Estimates, from a fitted model

# ML-estimated fundamental gap [eV]; ML-estimated bulk modulus K [GPa]
CdAg2GeSe4, 1.42 49.5
NaBi₀.₉Cr₀.₁O₃, 2.40 56
AgMg₂GaSe₄, 2.45 53
Mg₂CrSbO₆, 2.93 184
Gd₂TiCuO₆, 1.95 155
Y₃W(ClO₂)₃, 3.67 112
Hg₀.₉₂Zn₀.₀₈Te, 0.14 43.9
R-3 CdAsSe3, 1.79 34.7